* LiMnFeO3 in Cm, T = 300 K: ML-r2SCAN+U isotopically pure lattice thermal conductivity 11.5 W/(m·K)
* Y2ScIn3 in P4/mmm, (111) surface: ML-r2SCAN surface energy σ 1.06 J m-2
* Al2SiGeO7 in R32, H interstitial (H(i)), under the most favorable growth conditions for the defect: ML-r2SCAN with HSE06 band edges (remark: further charges may be stable) formation energy ΔEf with the Fermi level at the center of the bandgap 1.10 eV
* Na5MnZrNbO5F6 in P-421m: ML-PBEsol+U static dielectric constant ε0 31.7